# A fitted model's guesses

K₂O₄SnSr (No. 82) by ML-r²SCAN => electron mass (in the ab plane) 0.49 m_e
CaN₂Zr (No. 141) by ML-r²SCAN => electron mass (in the ab plane) 0.197 m_e
CaN₆Re₂Sr₃ (No. 164) by ML-r²SCAN => electron mass (in the ab plane) 1.24 m_e
CrO₈Rb₄Sc₃ (No. 166) by ML-r2SCAN+U => electron mass (in the ab plane) 1.27 m_e
Ca₄O₉Rh₂Zr (No. 150) by ML-r²SCAN => electron mass (in the ab plane) 14.0 m_e
O2Sr3Se3 (R-3) by ML-r²SCAN => electron mass (in the ab plane) 0.59 m_e
GaGeLiSe₄ (No. 82) by ML-r2SCAN+rVV10 => electron mass (in the ab plane) 0.77 m_e
Cl₈NaRb₃Zn₂ (No. 164) by ML-r2SCAN+rVV10 => electron mass (in the ab plane) 0.44 m_e
O₁₂Pb₄Ti₃W (No. 107) by ML-r²SCAN => electron mass (in the ab plane) 1.04 m_e
CuF₆Ru (No. 148) by ML-r2SCAN+U => electron mass (in the ab plane) 5.5 m_e
BaGe₂H₃O₃P (No. 148) by ML-r2SCAN+rVV10 => electron mass (in the ab plane) 0.96 m_e
AuFO (No. 148) by ML-r²SCAN => electron mass (in the ab plane) 1.94 m_e
Ca3Mg2Te3Se2 (I4/m) by ML-r2SCAN+rVV10 => electron mass (in the ab plane) 0.53 m_e
In₂MgNbO₆ (No. 146) by ML-r²SCAN => electron mass (in the ab plane) 1.27 m_e
Br₁₂Cs₂Cu₃Sn (No. 166) by ML-r²SCAN => electron mass (in the ab plane) 2.30 m_e
FrH₂Na (No. 129) by ML-r²SCAN => electron mass (in the ab plane) 0.45 m_e
silver metaphosphate (No. 161) by ML-r²SCAN => electron mass (in the ab plane) 0.52 m_e
ZnMnCr2O6 (R3) by ML-r2SCAN+U => electron mass (in the ab plane) 3.4 m_e
I₆O₂Sr₄Te₃ (No. 139) by ML-r²SCAN => electron mass (in the ab plane) 0.260 m_e
calcium metaantimonate (No. 162) by ML-r²SCAN => electron mass (in the ab plane) 0.37 m_e
BaCdOSe (No. 161) by ML-r2SCAN+rVV10 => electron mass (in the ab plane) 0.218 m_e
BrCu₂O₃Tl (No. 129) by ML-r²SCAN => electron mass (in the ab plane) 0.83 m_e
KHoSe2 (R-3m) by ML-r²SCAN => electron mass (in the ab plane) 0.46 m_e
Cs₃Sc₃Se₈Zr (No. 166) by ML-r2SCAN+rVV10 => electron mass (in the ab plane) 0.56 m_e
Ba₃Ga₂O₈W (No. 164) by ML-r2SCAN+U => electron mass (in the ab plane) 4.3 m_e
AlCaF₆In (No. 149) by ML-r²SCAN => electron mass (in the ab plane) 0.96 m_e
Na3Tl3CdBr8 (R-3m) by ML-r2SCAN+rVV10 => electron mass (in the ab plane) 0.56 m_e
Be₃MnO₄ (No. 123) by ML-r²SCAN => electron mass (in the ab plane) 0.54 m_e
Cr₃GeMg₂S₈ (No. 166) by ML-r²SCAN => electron mass (in the ab plane) 0.52 m_e
cesium hafnium bromide (No. 148) by ML-r2SCAN+rVV10 => electron mass (in the ab plane) 2.42 m_e
magnesium selenide (No. 194) by ML-r²SCAN => electron mass (in the ab plane) 0.35 m_e
CaZn2Au6F24 (I-4) by ML-r²SCAN => electron mass (in the ab plane) 7.5 m_e